Estimates for ideal, clean interfaces

According to ML-r2SCAN+rVV10, cuprite Cu2O(110) with a TiO2(101) (I4_1/amd) overlayer has a work of separation W_sep of 1.12 J m-2.
At the ML-r2SCAN+rVV10 level, trigonal HfS2(0001) with a hexagonal SrAgP(0001) overlayer shows a work of separation W_sep of 1.05 J m-2.
At the ML-r2SCAN+rVV10 level, cubic NbO(110) with a C15 NdMg2(111) overlayer shows a work of separation W_sep of 2.18 J m-2.
According to ML-r2SCAN+rVV10, tetragonal MgF2(110) with a δ-ZnCl2(010) overlayer has a work of separation W_sep of 0.63 J m-2.
At the ML-r2SCAN+rVV10 level, Na(110) on YVO4(100) (remark: this method failed a lab check: a work of adhesion's change between two substrates) shows a work of separation W_sep of 0.75 J m-2.
According to ML-r2SCAN+rVV10, cubic CsPbCl3(100) with a WC-type MoP(10-10) overlayer (remark: this method failed a lab check: work of separation) has a work of separation W_sep of 0.49 J m-2.
At the ML-r2SCAN+rVV10 level, orthorhombic FeAl6(111) with a cubic V3Sn(100) overlayer shows a work of separation W_sep of 3.53 J m-2.
According to ML-r2SCAN+rVV10, Nb(110) on B-ended Mo2B(001) (remark: this method has passed no lab check, and failed one on pairs that react) has a work of separation W_sep of 5.15 J m-2.